1. Li2YScCO2 (No. 160): ML-DFT-r2SCAN static relative permittivity 49
2. Li2HgO2 (No. 139): ML-r²SCAN and HSE06 static relative permittivity 7
3. Co12H14CuN4O5 (No. 5): ML-r²SCAN+rVV10 and HSE06 static relative permittivity 8
4. Ba11HgH18F7 (P-6): ML-r²SCANh static relative permittivity 11
5. MgHg2S3 (Cmc21): ML-r²SCANh static relative permittivity 13
6. Rb2PuO4 (I4/mmm): ML-r²SCAN+U and HSE06 static relative permittivity 11
7. HeSn2Te6Pb3 (No. 1): ML-r²SCAN+rVV10 static relative permittivity 48
8. BaLa2Fe2O7 (No. 136): ML-r²SCAN+U and HSE06 static relative permittivity 28
9. SrSnV2O8 (R-3c): ML-DFT-r2SCAN static relative permittivity 10
10. Sr2InAlO5 (No. 46): ML-r²SCAN+U and HSE06 static relative permittivity 13
11. Ba3AlHO4 (No. 140): ML-DFT-r2SCAN static relative permittivity 21
12. LaYH2I4 (P3): ML-r²SCAN and r²SCAN+rVV10 static relative permittivity 9
13. EuSr4Te5 (No. 139): ML-r²SCAN and r²SCAN+rVV10 static relative permittivity 10
14. Li3YBeCuP3 (No. 156): ML-DFT-r2SCAN static relative permittivity 19
15. (O2)SbF6 (No. 2): ML-r²SCAN+rVV10 and HSE06 static relative permittivity 5.1
16. MnSnF4 (No. 5): ML-r²SCAN+U and HSE06 static relative permittivity 17
17. NbI3 (No. 59): ML-r²SCAN and r²SCAN+rVV10 static relative permittivity 8
18. BaNiTeO (No. 160): ML-r²SCAN and r²SCAN+rVV10 static relative permittivity 14
19. SrGa2O4 (No. 36): ML-DFT-r2SCAN static relative permittivity 10
20. AlHfF7 (No. 2): ML-DFT-r2SCAN static relative permittivity 6.4
21. Ca2BiGaTe5 (No. 36): ML-r²SCAN and r²SCAN+rVV10 static relative permittivity 28
22. B2SO6 (No. 14): ML-DFT-PBEsol static relative permittivity 4.8
23. Ba2ThF8 (No. 139): ML-DFT-r2SCAN static relative permittivity 9
24. Ba10As2Se7 (P21/c): ML-r²SCAN and r²SCAN+rVV10 static relative permittivity 15
25. ordered Cs0.75Li0.25Ge (No. 62): ML-DFT-r2SCAN static relative permittivity 11
26. Mg6Al4Zn3Ga2Se18 (No. 2): ML-HSEsol static relative permittivity 8
27. BaLaCuTe2Se (Cmcm): ML-r²SCAN and r²SCAN+rVV10 static relative permittivity 15
28. SrAcCuO4 (No. 63): ML-DFT-r2SCAN static relative permittivity 26
29. ordered La6W0.5Mo1.5TeO18 (No. 1): ML-DFT-r2SCAN static relative permittivity 18
30. Na4Tb2Ge2Se4O21 (No. 3): ML-DFT-r2SCAN static relative permittivity 10
31. SrSn2Cl6·5H2O (C2/c): ML-r²SCAN and r²SCAN+rVV10 static relative permittivity 12
32. AgNbSO2F6 (No. 14): ML-DFT-r2SCAN static relative permittivity 6.0